Crystal	Space group	Functional	Remark	Log moment slope with log volume
W2Mn3C2	P-43m	ML-r2SCAN	-	2.13
Cu3IrGe4	R3	ML-r2SCAN	-	1.83
EuMnS3	Pnma	ML-r2SCAN+U	-	0.18
Sc3Zr3CoSb2	R-3m	ML-r2SCAN	-	3.15
Ir6ZnSb	P-6m2	ML-r2SCAN	-	4.84
Er3Ti21Ir8	Pm-3m	ML-r2SCAN	4f moments left out	1.57
BaAl3V4Ag24	R-3m	ML-r2SCAN	-	0.57
NiIn2GeO6	R3	ML-r2SCAN+U	-	-0.01